formula  symmetry  theory  result
Ba2Au4SnSb3  No. 115  ML-r²SCAN+rVV10  N(EF) including spin-orbit coupling 0.343 per eV per atom
CaAs5  No. 11  ML-r2SCAN  lowest principal unscreened plasma frequency 1.17 eV
Na6Li2Hf3ZrF24  No. 5  ML-r²SCAN shifted to the HSE06 gap  refractive index along the c axis at 589 nm 1.45
TaPdMg  No. 187  ML-r2SCAN  ε″ (interband, 3 eV) 12.5